Estimated by a model fitted to DFT

With surrogate hybrid DFT (HSE06), we obtain for a germanium dopant on a carbon site adjacent to a vanadium interstitial in 3C-SiC (remark: shallow levels aren't counted) a transition level below conduction band (+1/0) of 0.11 eV.
Calculations on the gallium–rhenium complex (Ga_Si–Re_Si) in Si with estimated hybrid DFT (HSE06) yield a binding energy (positive if they attract) (between neutral defects) of 1.86 eV.
With ML-estimated hybrid DFT (HSE06), we obtain for the arsenic–oxygen complex (As_Hf–O_i) in m-HfO2 a binding energy (positive if they attract) (As_Hf(+1) + O_i(+2) → As_Hf–O_i(+3)) of -0.05 eV.
With ML-hybrid DFT (HSE06), we obtain for the cadmium–potassium complex (Cd_Ga–K_Ga) in beta-Ga2O3 a binding energy (positive if they attract) (Fermi level at mid-gap) of -0.64 eV.
Calculations on the potassium–phosphorus complex (K_Ga–P_N) in GaN with surrogate hybrid DFT (HSE06) yield a binding energy (positive if they attract) (K_Ga(0) + P_N(0) → K_Ga–P_N(0)) of 0.78 eV.
With ML-predicted hybrid DFT (HSE06), we obtain for the carbon–copper complex (C_As–Cu_i) in cubic BAs [F-43m] a binding energy (positive if they attract) (Fermi level at the conduction band's bottom) of 0.82 eV.
With estimated hybrid DFT (HSE06), we obtain for the scandium–tungsten complex (Sc_Mo–W_Mo) in molybdenite (MoS2) [P6_3/mmc] a binding energy (positive if they attract) (Sc_Mo(-1) + W_Mo(0) → Sc_Mo–W_Mo(-1)) of -0.07 eV.
With ML-hybrid DFT (HSE06), we obtain for the hafnium–tungsten complex (Hf_Ti–W_Ti) in anatase TiO2 [I4_1/amd] a binding energy (positive if they attract) (Hf_Ti(0) + W_Ti(0) → Hf_Ti–W_Ti(0)) of -0.02 eV.
With estimated hybrid DFT (HSE06), we obtain for the cadmium–phosphorus complex (Cd_Al–P_Al) in AlN (remark: shallow levels aren't counted) a transition level above valence band (+2/+1) of 0.02 eV.
With estimated hybrid DFT (HSE06), we obtain for the phosphorus–zinc complex (P_La–Zn_Al) in rhombohedral perovskite LaAlO3 a binding energy (positive if they attract) (Fermi level at mid-gap) of 0.68 eV.
Calculations on the nitrogen–oxygen complex (N_O–O_i) in alpha-quartz SiO2 [P3_221] with surrogate hybrid DFT (HSE06) yield a binding energy (positive if they attract) (Fermi level at the conduction band's bottom) of -1.53 eV.
With estimated hybrid DFT (HSE06), we obtain for Al on Zn's site next to Si on Zn's site in zinc-blende ZnSe [F-43m] a binding energy (positive if they attract) (Fermi level at the conduction band's bottom) of 0.23 eV.
Calculations on Na on Cu's site next to Si on Cu's site in Cu2O [Pn-3m] with ML-estimated hybrid DFT (HSE06) (remark: shallow levels aren't counted) yield a transition level below conduction band (+1/0) of 0.49 eV.
With ML-predicted hybrid DFT (HSE06), we obtain for F on C's site next to P on C's site in C [Fd-3m] (remark: shallow levels aren't counted) a transition level above valence band (+1/0) of 1.78 eV.
Calculations on Hf on Mg's site next to a vacancy of O in MgO [Fm-3m] with estimated hybrid DFT (HSE06) yield a binding energy (positive if they attract) (between neutral defects) of 0.94 eV.
With surrogate hybrid DFT (HSE06), we obtain for C on Zr's site next to P on Si's site in ZrSiO4 [I41/amd] a binding energy (positive if they attract) (C_Zr(-2) + P_Si(-1) → C_Zr–P_Si(-3)) of 1.8 eV.
With ML-hybrid DFT (HSE06), we obtain for the arsenic–nickel complex (As_Al–Ni_i) in alpha-Al2O3 a binding energy (positive if they attract) (As_Al(+2) + Ni_i(+3) → As_Al–Ni_i(+5)) of -2.38 eV.
With ML-estimated hybrid DFT (HSE06), we obtain for the silver–lithium complex (Ag_W–Li_W) in 2H-WSe2 a binding energy (positive if they attract) (Ag_W(0) + Li_W(-1) → Ag_W–Li_W(-1)) of 1.5 eV.
Calculations on the gallium–cobalt complex (Ga_Sn–Co_i) in α-SnO [P4/nmm] with ML-estimated hybrid DFT (HSE06) yield a binding energy (positive if they attract) (between neutral defects) of 1.01 eV.
With ML-estimated hybrid DFT (HSE06), we obtain for the carbon–sodium complex (C_O–Na_i) in sinoite (Si2N2O) a binding energy (positive if they attract) (between neutral defects) of 4.16 eV.
With estimated hybrid DFT (HSE06), we obtain for the tellurium–vacancy complex (Te_O–V_O) in ordered Hf0.5Zr0.5O2 [Pc] (an ordered alloy) (remark: shallow levels aren't counted) a transition level above valence band (+2/+1) of 4.07 eV.
With ML-predicted hybrid DFT (HSE06), we obtain for Ca on Sc's site next to Zr on Sc's site in cubic Sc2O3 [Ia-3] a binding energy (positive if they attract) (Ca_Sc(0) + Zr_Sc(+1) → Ca_Sc–Zr_Sc(+1)) of 0.1 eV.
With ML-estimated DFT (r2SCAN), we obtain for iron interstitial migration in Ge (doubly positive) a migration barrier of 0.5 eV.
With surrogate hybrid DFT (HSE06), we obtain for Ag on In's site next to interstitial Mn in bixbyite In2O3 [Ia-3] a binding energy (positive if they attract) (Ag_In(-1) + Mn_i(+2) → Ag_In–Mn_i(+1)) of 3.21 eV.
Calculations on the niobium–lithium complex (Nb_Ga–Li_i) in GaAs with surrogate hybrid DFT (HSE06) (remark: shallow levels aren't counted) yield a transition level above valence band (+3/+2) of 0.11 eV.
With ML-predicted hybrid DFT (HSE06), we obtain for the yttrium–beryllium complex (Y_B–Be_i) in hexagonal BN a binding energy (positive if they attract) (Y_B(0) + Be_i(0) → Y_B–Be_i(0)) of 1.37 eV.
With ML-DFT (r2SCAN), we obtain for Br migration by the vacancy mechanism in GeO2 [P42/mnm] (rutile, on O's site, paired with a vacancy of O, charge +3) a migration barrier of 2.59 eV.
With ML-predicted hybrid DFT (HSE06), we obtain for the calcium–nitrogen complex (Ca_In–N_P) in InP a binding energy (positive if they attract) (between neutral defects) of 0.54 eV.
With ML-hybrid DFT (HSE06), we obtain for the iron–oxygen complex (Fe_Si–O_N) in beta-Si3N4 a binding energy (positive if they attract) (Fe_Si(-2) + O_N(+1) → Fe_Si–O_N(-1)) of 2.6 eV.
With surrogate hybrid DFT (HSE06), we obtain for the molybdenum–rhenium complex (Mo_Zr–Re_Zr) in baddeleyite (ZrO2) (remark: shallow levels aren't counted) a transition level above valence band (+3/+2) of 2.66 eV.
Calculations on the vacancy–nickel complex (V_O–Ni_i) in tetragonal rutile SnO2 with surrogate hybrid DFT (HSE06) (remark: shallow levels aren't counted) yield a transition level above valence band (+4/+3) of 1.08 eV.
Calculations on the beryllium–carbon complex (Be_Ge–C_Si) in zinc-blende Si0.5Ge0.5 (an ordered alloy) with surrogate hybrid DFT (HSE06) yield a binding energy (positive if they attract) (between neutral defects) of -0.07 eV.